{"compound": "KNbO₃/Ba₀.₅Pb₀.₅TiO₃ heterojunction, strained to SrTiO₃ (001)", "method": "an ML model of a dielectric-dependent hybrid + SOC", "remark": "this method failed a lab check", "hole barrier from the first layer into the second [eV]": -1.03}
{"compound": "BiIn₀.₇₅Lu₀.₂₅O₃/BiAlO₃ heterojunction, strained to YScO₃ (001)", "method": "an ML model of a dielectric-dependent hybrid + SOC", "remark": "this method failed a lab check", "hole barrier from the first layer into the second [eV]": 0.38}
{"compound": "β-Al0.5Ga1.5O3/β-Al0.75In0.5Ga0.75O3 on β-Al1.5Ga0.5O3(001)", "method": "an ML model of a dielectric-dependent hybrid + SOC", "remark": "this method failed a lab check", "hole barrier from the first layer into the second [eV]": -0.22}
{"compound": "La₀.₅Bi₀.₅ScO₃/KTaO₃ heterojunction, strained to PbZr₀.₅Ge₀.₅O₃ (001)", "method": "an ML model of a dielectric-dependent hybrid + SOC", "remark": "this method failed a lab check", "hole barrier from the first layer into the second [eV]": 0.88}
{"compound": "AgNbO3/Ba0.5Sr0.5Sn0.25Ti0.75O3 on SrTiO3(001)", "method": "an ML model of a dielectric-dependent hybrid + SOC", "remark": "this method failed a lab check", "hole barrier from the first layer into the second [eV]": 0.83}
{"compound": "β-Al₀.₇₅In₀.₂₅GaO₃/β-(Al₀.₃₇₅Ga₀.₆₂₅)₂O₃ heterojunction, strained to β-Al₀.₇₅Ga₁.₂₅O₃ (010)", "method": "an ML model of a dielectric-dependent hybrid + SOC", "remark": "this method failed a lab check", "hole barrier from the first layer into the second [eV]": 0.03}
{"compound": "AgNbO₃/KNbO₃ heterojunction, strained to PbSn₀.₅Ti₀.₅O₃ (001)", "method": "an ML model of a dielectric-dependent hybrid + SOC", "remark": "this method failed a lab check", "hole barrier from the first layer into the second [eV]": 0.61}
{"compound": "BiInO₃/La₀.₅Y₀.₅Al₀.₂₅Sc₀.₇₅O₃ heterojunction, strained to K₀.₅Ag₀.₅NbO₃ (001)", "method": "an ML model of a dielectric-dependent hybrid + SOC", "remark": "this method failed a lab check", "hole barrier from the first layer into the second [eV]": 0.85}
{"compound": "PbZr₀.₂₅Sn₀.₇₅O₃/LaInO₃ heterojunction, strained to GdScO₃ (001)", "method": "an ML model of a dielectric-dependent hybrid + SOC", "remark": "this method failed a lab check", "hole barrier from the first layer into the second [eV]": 0.40}
{"compound": "LuInO₃/Ba₀.₅Sr₀.₅GeO₃ heterojunction, strained to SrTiO₃ (001)", "method": "an ML model of a dielectric-dependent hybrid + SOC", "remark": "this method failed a lab check", "hole barrier from the first layer into the second [eV]": 0.32}
{"compound": "β-Al0.25In0.5Ga1.25O3/β-In0.25Ga1.75O3 on β-Al0.5Ga1.5O3(010)", "method": "an ML model of a dielectric-dependent hybrid + SOC", "remark": "this method failed a lab check", "hole barrier from the first layer into the second [eV]": 0.20}
{"compound": "La0.5Bi0.5InO3/Ba0.5Sr0.5TiO3 on PrScO3(001)", "method": "an ML model of a dielectric-dependent hybrid + SOC", "remark": "this method failed a lab check", "hole barrier from the first layer into the second [eV]": 0.39}